compound & space group & theory & reflectance below the gap \\
\hline
Sr$_3$CdPdO$_6$ & R$\bar{3}$c & ML-r2SCAN meta-GGA & 0.139 \\